A fitted model's guesses (not first-principles results)

[ML-r2SCAN+D3] amorphous gallium-arsenic-tellurium-selenium (29 at.% Ga, 20 at.% As, 35 at.% Te and 16 at.% Se) (remark: a learned potential made the glass): predicted E_g excluding tail states = 1.36 eV
[ML-HSE] amorphous silicon-antimony-selenium (29 at.% Si, 24 at.% Sb and 47 at.% Se) (remark: a learned potential made the glass): predicted E_g excluding tail states = 1.95 eV
[ML-r2SCAN+D3] amorphous germanium-antimony-sulfur (13 at.% Ge, 26 at.% Sb and 61 at.% S) (remark: a learned potential made the glass): predicted E_g excluding tail states = 2.11 eV
[ML-r²SCAN] amorphous Sc63Ta29Si8 oxide (remark: a learned potential made the glass): predicted bandgap energy with band tails included = 3.93 eV
[ML-r²SCAN] a-Si21.8Mg11.3La5.8O55.5N5.5 (remark: a learned potential made the glass): predicted bandgap energy with band tails included = 3.75 eV
[ML-r2SCAN+D3] amorphous As26Ge14Se50Te10 (remark: a learned potential made the glass): predicted E_g excluding tail states = 1.57 eV
[ML-HSE] amorphous Sr58Si33Ta9 oxynitride with 22% N (remark: a learned potential made the glass): predicted bandgap energy with band tails included = 3.80 eV
[ML-HSE] a-Si-Y-O (cation ratio Si:Y = 53:47) (remark: a learned potential made the glass): predicted bandgap energy with band tails included = 5.71 eV
[ML-HSE] amorphous Si69Al26Ti5 oxide (remark: a learned potential made the glass): predicted bandgap energy with band tails included = 4.81 eV
[ML-HSE] amorphous Si27Ge12Te51Se10 (remark: a learned potential made the glass): predicted E_g excluding tail states = 1.74 eV
[ML-r2SCAN+D3] amorphous silicon-antimony-selenium (4 at.% Si, 15 at.% Sb and 81 at.% Se) (remark: a learned potential made the glass): predicted E_g excluding tail states = 1.26 eV
[ML-HSE] amorphous arsenic-selenium-sulfur (31 at.% As, 10 at.% Se and 59 at.% S) (remark: a learned potential made the glass): predicted E_g excluding tail states = 2.61 eV